Machine-learning estimates, not calculations

Task: estimate the ML-predicted HSE06 result for the As_P-V_In complex in zinc-blende indium phosphide in F-43m, cubic (remark: shallow levels aren't counted).
Answer: E(+/0) - E_VBM 0.39 eV